Estimated by a model fitted to DFT

Calculations on the calcium peroxide (001) [I4/mmm]/tantalum oxynitride (100) [P2_1/c] interface with ML-predicted r2SCAN+rVV10 yield an ideal work of separation (W_sep) of 1 J m-2. Calculations on Ti(0001) on Ta2C(0001) (anti-CdI2 structure) with ML-predicted r2SCAN+rVV10 (remark: this method has passed no lab check, and failed one on pairs that react) yield a separation work of 5.1 J m-2. With ML-predicted r2SCAN+rVV10, we obtain for the SrGd2O4(001) [Pnma]/lithium sulfide (110) [Fm-3m] interface an ideal work of separation (W_sep) of 0.64 J m-2. With ML-predicted r2SCAN+rVV10, we obtain for the disilicon dinitride oxide (110) [Cmc2_1]/bismuth stannate (110) [Fd-3m] interface an ideal work of separation (W_sep) of 1.54 J m-2. With ML-predicted r2SCAN+rVV10, we obtain for zinc(0001) on an yttrium monosilicide (111) (CrB structure) substrate (remark: this method has passed no lab check, and failed one on pairs that react) a separation work of 1.59 J m-2. With ML-predicted r2SCAN+rVV10, we obtain for the ThGe(100) [Fm-3m]/BaAgP(10-10) [P6_3/mmc] interface (remark: this method failed a lab check: work of separation) an ideal work of separation (W_sep) of 1.3 J m-2. With ML-predicted r2SCAN+rVV10, we obtain for Pm-3m NdCd(110) on P-62m TaN(10-11) an ideal work of separation (W_sep) of 2.64 J m-2. With ML-predicted r2SCAN+rVV10, we obtain for the bismuth iridate (110) [Fd-3m]/PrHg(110) [Pm-3m] interface an ideal work of separation (W_sep) of 3.65 J m-2.